Estimates for ideal, clean interfaces

Crystal & Theory & Remark & Work of separation [J/m²] \\
\hline
NbSb$_{2}$(20$\bar{1}$)/Ni$_{2}$Si(001) stack & ML-r2SCAN+rVV10 & - & 2.36 \\
Pt$_{2}$Si(100)/Ta$_{2}$Si(101) stack & ML-r2SCAN+rVV10 & - & 4.01 \\
Pb(100)/FeAs$_{2}$(010) stack & ML-r2SCAN+rVV10 & this method failed a lab check: work of separation & 0.96 \\
Fm-3m Pd(110) on P63mc CdBr2(0001) [4H polytype] & ML-r2SCAN+rVV10 & this method failed a lab check: work of separation & 0.69 \\
LaSn$_{3}$(110)/HfTe$_{5}$(010) stack & ML-r2SCAN+rVV10 & - & 0.7 \\
WTe$_{2}$(001)/Cd(10$\bar{1}$1) stack & ML-r2SCAN+rVV10 & - & 0.73 \\
Pm-3m VIr3(100) on I4/mmm Sr4As2O(001) & ML-r2SCAN+rVV10 & this method failed a lab check: work of separation & 1.85 \\
PrMg(110)/Zr(10$\bar{1}$0) stack & ML-r2SCAN+rVV10 & - & 2.28 \\
PtAl(110)/Mo$_{3}$Si(110) stack & ML-r2SCAN+rVV10 & - & 4.77 \\
Cr(100)/Ru(10$\bar{1}$1) stack & ML-r2SCAN+rVV10 & - & 4.63 \\
Ti(10$\bar{1}$1)/Na$_{2}$PtO$_{2}$(011) stack & ML-r2SCAN+rVV10 & this method failed a lab check: work of separation & 1.51 \\
Mo(110) on Li-ended LiAlO2(101) (γ-LiAlO2 structure) & ML-r2SCAN+rVV10 & this method failed a lab check: a work of adhesion's change between two substrates & 0.9 \\
KLaTe$_{2}$(01$\bar{1}$2)/hexagonal CdSe(10$\bar{1}$0) stack & ML-r2SCAN+rVV10 & - & 0.31 \\
NbAu$_{2}$(10$\bar{1}$1)/CaZn$_{2}$As$_{2}$(0001) stack & ML-r2SCAN+rVV10 & this method failed a lab check: work of separation & 1.74 \\
W$_{2}$C(010)/IrF$_{3}$(01$\bar{1}$2) stack & ML-r2SCAN+rVV10 & this method failed a lab check: work of separation & 3.21 \\
Y(0001) deposited on LaB$_{6}$(111) & ML-r2SCAN+rVV10 & this method has passed no lab check, and failed one on pairs that react & 2.31 \\